Estimated by a model fitted to DFT

estimated HSE06 gives a complex of Ca replacing a Ge atom and a Be_i interstitial in zinc-blende SiGe (an ordered alloy) an energy gain upon Ca_Ge(-2) + Be_i(0) → Ca_Ge–Be_i(-2) of 0.47 eV.

ML-predicted HSE06 predicts that a Be atom occupying a Si site paired with a Sn_Si substitution in β-Si3N4 has a pair binding energy at total charge 0 of 0.45 eV.

ML-estimated HSE06 gives a complex of iodine on the oxygen site and tantalum on the copper site in cuprite Cu2O (remark: shallow levels aren't counted) a transition level above valence band (+3/+1) of 0.26 eV.

ML-predicted HSE06 predicts that W on the C site next to W in place of one C atom in 3C-SiC has a binding energy when E_F lies at the conduction band's bottom of 0.52 eV.

surrogate HSE06 predicts that a nearest-neighbor pair of a S_O substitution and carbon substituting for oxygen in wurtzite ZnO has a reaction energy gain for C_O(+2) + S_O(0) → C_O–S_O(+2) of 0.9 eV.

surrogate HSE06 predicts that the nearest-neighbour pair of the I_N substitutional defect and substitutional Al on the B site in hexagonal BN (remark: shallow levels aren't counted) has a +1/0 level relative to the VBM of 3.6 eV.

surrogate HSE06 predicts that the La_Al-Li_Al pair in α-Al2O3 (space group R-3c) has a binding energy for La_Al(0) + Li_Al(+1) → La_Al–Li_Al(+1) of 1.62 eV.

surrogate HSE06 predicts that Sr_In + V_In complex [-4] in In2O3 (space group Ia-3) (bixbyite) has a migration barrier of 2.22 eV.